Approximate values from a learned model:

We ran ML-DFT (r2SCAN) on orthorhombic Li2ZnAl2 (Pmmn) and found that its incompressibility is 53 GPa.
We ran ML-DFT (r2SCAN) on TmTiO3 (Cc) and found that its incompressibility is 179 GPa.
We ran ML-DFT (r2SCAN) on monoclinic La3Pd2Zn4 (C2/m) and found that its incompressibility is 66 GPa.
When MgS3 (P63/mmc) is calculated with ML-DFT (r2SCAN), the incompressibility is 45.8 GPa.
When monoclinic Sr2AgAu (P2_1/m) is calculated with ML-DFT (r2SCAN), the incompressibility is 35.8 GPa.
When tetragonal TlAu8Ge14 (I4/mmm) is calculated with ML-r2SCAN+rVV10, the incompressibility is 85 GPa.
When Cs3BiF7 (Cm) is calculated with ML-DFT (r2SCAN), the incompressibility is 22.3 GPa.
We ran ML-r2SCAN+rVV10 on monoclinic HgCd2Se3 (Cc) and found that its incompressibility is 54 GPa.
We ran ML-r2SCAN+rVV10 on NaLa4Hg2TlC16 (P-3m1) and found that its incompressibility is 97 GPa.
When triclinic Nd8MnGa7O24 (P-1) is calculated with ML-r2SCAN+U, the incompressibility is 185 GPa.
We ran ML-DFT (r2SCAN) on trigonal NiPt3Zn2H2 (P-31m) and found that its incompressibility is 190 GPa.
When Sc3MgIn4 (R-3m) is calculated with ML-r2SCAN+rVV10, the incompressibility is 69 GPa.
We ran ML-DFT (r2SCAN) on Co4Ni2Ir3 (C2/m) and found that its incompressibility is 243 GPa.
We ran ML-r2SCAN+rVV10 on tetragonal RuInGe2 (P-42_1m) and found that its incompressibility is 117 GPa.
When cubic MgRhZrIn (F-43m) is calculated with ML-DFT (r2SCAN), the incompressibility is 126 GPa.
We ran ML-r2SCAN+rVV10 on monoclinic ZrTeOAs (P2_1/m) and found that its incompressibility is 50.1 GPa.